Surrogate-model predictions

The W-vacancy pair (W_Hf–V_O) in ferroelectric orthorhombic hafnium oxide was studied in surrogate HSE (remark: shallow levels aren't counted), where its (+4/+3) defect level above the top of the valence band equals 2.64 eV.